A fitted model's guesses for materials that may not exist (not simulated directly).

Calculations on Ir2AsB2 (#139) with ML-r2SCAN yield a lowest plasmon energy ħω_pl of 20 eV.